Rough figures, taken from calculations and perturbed at random.

At the approximate r2SCAN+rVV10 with HSE06 band edges level, the conduction band lineup (GaN measured from C) for the cubic GaN (110)/cubic C (110) heterojunction is about -3.30 eV.
According to approximate r2SCAN with HSE06 band edges, the Φ$_{Bn}$ for Cu$_2$Sb on 4H-SiC (0001) (remark: this method failed its lab check) equals about 1.5 eV.
With approximate r2SCAN+rVV10, the work of separation for hexagonal ZrB$_2$ (10$\bar{1}$1) on top of monoclinic La$_2$SiO$_5$ (010) (remark: this method failed a lab check: work of separation) is about 1.4 J/m2.
With approximate HSE06 + SOC, the change in n-type Schottky barrier height for B_Si at the a-Ti$_{0.50}$Si$_{0.50}$/Si contact (plane 3, site 2, 4 Si neighbours, sample 22) is 0.51 eV.
The entry for the interface of Y$_{0.5}$Bi$_{0.5}$ScO$_3$ with K$_{0.5}$Na$_{0.5}$NbO$_3$ grown on K$_{0.5}$Na$_{0.5}$NbO$_3$(001) (remark: this method failed a lab check: barrier for electrons) records the approximate dielectric-dependent hybrid + SOC conduction band lineup (K$_{0.5}$Na$_{0.5}$NbO$_3$ measured from Y$_{0.5}$Bi$_{0.5}$ScO$_3$) as about -2.1 eV.
As for the Bi (0001)/single-layer phosphorene contact, the W$_{ad}$ (unrelaxed) with approximate r2SCAN+rVV10 comes out at about 0.26 J/m2.
For sample 7 of the Si/amorphous Ti$_{0.50}$Si$_{0.50}$ junction with Si replaced by S at site 3 of the film (neighbour shell of 7 Ti and 1 Si), the change in n-type Schottky barrier height at the approximate r2SCAN (VASP, relaxed, force limit: 0.01) level of theory is -0.15 eV.
Going by approximate DFT-HSE06, the pairing energy (positive means attraction) for Al$_\text{Zr}^{0}$ + Sr$_\text{Zr}^{0}$ → (Al$_\text{Zr}$-Sr$_\text{Zr}$)$^{0}$ for substitutional strontium on the zirconium site paired with substitutional aluminum on the zirconium site in monoclinic zirconia (remark: the host may rearrange around Al_Zr–Sr_Zr(0); the host may rearrange around Sr_Zr(0)) should be about 1.14 eV.
Here the E$_{seg}$ per defect for Co Σ9(114) GB (structure 2) + H_i (site 1) is given by approximate DFT-r2SCAN as about 0.05 eV.
The predicted energy of segregation to the interface from within Al$_{0.25}$Ga$_{0.75}$As for an interstitial copper atom at the interface of Al$_{0.25}$Ga$_{0.75}$As grown on (001)-oriented GaAs (at a coverage of 1.56 × 10¹⁴ atoms cm⁻²), using approximate DFT-HSE06, is about -0.02 eV.
According to approximate r2SCAN (Ansatz, on a learned potential's structure, coarse mesh), the E$_{seg}$ per defect for the Σ13(510) Cu grain boundary with a vacant tight Cu site, co-doped with C in interstitial position 1 and O on the open Cu site equals -0.84 eV.
For substitutional germanium on the zirconium site paired with substitutional carbon on the oxygen site in baddeleyite (zirconia), we find the approximate DFT-HSE06 metastable (3+/2+) triple donor level below the conduction band to be 3.28 eV.
Using approximate DFT-r2SCAN, we find that the minimum energy found with respect to the nearest pair for charge -4 and defect–defect distance 4.76 Å for substitutional zinc on the tin site paired with substitutional zinc on the tin site in tetragonal rutile tin dioxide (remark: Zn_Sn–Zn_Sn(-4) may not be converged) is -0.4 eV.
If you need the valence band lineup (Hg$_{0.5}$Cd$_{0.5}$Se$_{0.6875}$Te$_{0.3125}$ measured from In$_{0.875}$Ga$_{0.125}$As) for the interface of Hg$_{0.5}$Cd$_{0.5}$Se$_{0.6875}$Te$_{0.3125}$ with InGaAs (In fraction 0.875) grown on InAs$_{0.9375}$Sb$_{0.0625}$(110), approximate HSE06 + SOC gives about -0.1 eV.
